Estimates for ideal, clean interfaces

P4/mmm MnGa(001) on Pnma Cr3C(001) | surrogate r2SCAN+rVV10 | interfacial work of separation: 5.01 J m-2
Pmc21 AlInN2(100) [wurtzite (11-20)] on Pmc21 InGaN2(100) [wurtzite (11-20)] | surrogate r2SCAN+rVV10 | interfacial work of separation: 4.11 J m-2
Zr2N2S(0001) [P6_3/mmc]/CaCrO4(100) [I4_1/amd] interface | surrogate r2SCAN+rVV10 | interfacial work of separation: 1.03 J m-2
MnF2(101) [P4_2/mnm]/RbAgO(101) [I4/mmm] interface | surrogate r2SCAN+rVV10 | interfacial work of separation: 0.45 J m-2
I41md NbP(001) on F-43m BeTe(100) | surrogate r2SCAN+rVV10 (remark: this method failed a lab check: work of separation) | interfacial work of separation: 2.11 J m-2
Ti3O(10-10) [P-31c]/Cd(10-10) [P6_3/mmc] interface | surrogate r2SCAN+rVV10 | interfacial work of separation: 2.53 J m-2
V(110) on a B-terminated MgB2(0001) substrate | surrogate r2SCAN+rVV10 (remark: this method has passed no lab check, and failed one on pairs that react) | interfacial work of separation: 6.99 J m-2
Ba(110) on an YVO4(110) substrate | surrogate r2SCAN+rVV10 (remark: this method failed a lab check: a work of adhesion's change between two substrates) | interfacial work of separation: 1.09 J m-2
HfSe3(001) [P2_1/m]/HoAuSn(110) [F-43m] interface | surrogate r2SCAN+rVV10 | interfacial work of separation: 1.34 J m-2
Pm-3n Nb3Au(100) on I4/mcm W2B(101) | surrogate r2SCAN+rVV10 | interfacial work of separation: 5.23 J m-2
Zr(0001) on a rutile-type TiO2(110) substrate | surrogate r2SCAN+rVV10 (remark: this method failed a lab check: a work of adhesion's change between two substrates) | interfacial work of separation: 3.33 J m-2
NiMnSb(110) [F-43m]/SrGd2O4(001) [Pnma] interface | surrogate r2SCAN+rVV10 (remark: this method failed a lab check: work of separation) | interfacial work of separation: 1.31 J m-2
Ir(001) on a LaOCl(001) substrate | surrogate r2SCAN+rVV10 (remark: this method failed a lab check: a work of adhesion's change between two substrates) | interfacial work of separation: 0.81 J m-2
LaAlO3(0001) [R-3c]/ZnPdF6(01-12) [R-3] interface | surrogate r2SCAN+rVV10 | interfacial work of separation: 1.39 J m-2
P63/mcm Zr5Si3(10-10) on Pnma Sb2Se3(101) | surrogate r2SCAN+rVV10 (remark: this method failed a lab check: work of separation) | interfacial work of separation: 2.69 J m-2
AlP(100) [F-43m]/Ba2PbO4(001) [I4/mmm] interface | surrogate r2SCAN+rVV10 | interfacial work of separation: 1.3 J m-2